A fitted model's guesses for possibly hypothetical materials

| formula | space group | theory | electron effective mass [m_0] |
|---|---|---|---|
| BiSr2AlO6 | R3, rhombohedral | ML-HSE06 with spin-orbit coupling where it matters, over all directions | 0.49 |
| Cs4SeF2 | Cmcm, orthorhombic | ML-r2SCAN+rVV10 | 0.41 |
| ordered Mg0.75Zn0.25Te | P-4m2, tetragonal | ML-r2SCAN+rVV10 | 0.206 |
| ScRhO3 | R3c | ML-r2SCAN+rVV10, without spin-orbit coupling, over all directions | 2.26 |
| RaAl4O7 | Pmn21, orthorhombic | ML-r2SCAN meta-GGA | 0.41 |
| SrAl2ThO6 | R32, rhombohedral | ML-r2SCAN meta-GGA | 1.31 |
| C18H12 | P21/c, monoclinic | ML-r2SCAN, without spin-orbit coupling, over all directions | 2.9 |
| Li4Ca(O2)3 | P-6c2 | ML-r2SCAN+rVV10 | 0.99 |